* film of Ga(010) on Fe2P-structured Pd2Si(11−21): ML-r2SCAN+rVV10 (remark: this method failed a lab check) ideal work of separation 2.38 J m⁻²
* CsHgSbSe3 (Cmc21), (130) surface: ML-r2SCAN+rVV10 IP 4.55 eV
* PbSrO2 (R-3m, rhombohedral): ML-r2SCAN clamped-ion dielectric permittivity ε(∞) 5.06
* amorphous tin gallium zirconium oxide (Ga/(Sn+Ga+Zr) = 0.16, Zr/(Sn+Ga+Zr) = 0.15): ML-r2SCAN with HSE06's shift (remark: a learned potential made the glass; this method failed a lab check) estimated band gap energy by the Tauc method 2.84 eV